Predictions of a model fitted to DFT for real and hypothetical materials.

P-3m1 Sm2O2S (01-11) with a Fm-3m Al (100) overlayer by ML-r2SCAN+rVV10 with HSE06 band edges (remark: this method failed a lab check; 4f levels left out) → Schottky barrier Φ_n 0.90 eV
C2/c MgGeO3 (010) with a P63/mmc Tl (0001) overlayer by ML-r2SCAN+rVV10 with HSE06 band edges (remark: this method failed a lab check) → Schottky barrier Φ_n 0.50 eV
P4/mmm TiAlN2(001) [rock salt (100)] on F-43m BN(111)B by ML-r2SCAN+rVV10 with HSE06 band edges (remark: this method failed a lab check) → Schottky barrier Φ_n 2.96 eV
C2/c Ta2O5 (100) with a Pm-3m LuPd (100) overlayer by ML-r2SCAN+rVV10 with HSE06 band edges (remark: this method failed a lab check) → Schottky barrier Φ_n 0.33 eV
P21/c Bi2O3 (010) with a Fm-3m VN (100) overlayer by ML-r2SCAN+rVV10 with HSE06 band edges (remark: this method failed a lab check) → Schottky barrier Φ_n 0.57 eV
I4/mmm Ca2ZnN2 (001) with a Pm-3m RuAl (110) overlayer by ML-r2SCAN+rVV10 with HSE06 band edges (remark: this method failed a lab check) → Schottky barrier Φ_n 0.91 eV
P21/c Ca3WO6 (010) with a Fm-3m Al (111) overlayer by ML-r2SCAN+rVV10 with HSE06 band edges (remark: this method failed a lab check) → Schottky barrier Φ_n 0.27 eV
I4/mcm KN3 (100) with a Fm-3m Cu (111) overlayer by ML-r2SCAN+rVV10 with HSE06 band edges (remark: this method failed a lab check) → Schottky barrier Φ_n 2.52 eV
Fm-3m Ag(110) on F-43m AlSb(110) by ML-r2SCAN+rVV10 with HSE06 band edges (remark: this method failed a lab check) → Schottky barrier Φ_n 1.06 eV
P4/mmm CuAu(110) on Pnma TaVO5(010) by ML-r2SCAN+rVV10 with HSE06 band edges (remark: this method failed a lab check) → Schottky barrier Φ_n 0.05 eV
P42/mnm MnF2 (100) with a Pm-3m NdCd (110) overlayer by ML-r2SCAN+rVV10 with HSE06 band edges (remark: this method failed a lab check; 4f levels left out) → Schottky barrier Φ_n 1.63 eV
Pm-3m YZn(111) on Pbam PbZrO3(001) by ML-r2SCAN+rVV10 with HSE06 band edges (remark: this method failed a lab check) → Schottky barrier Φ_n 0.16 eV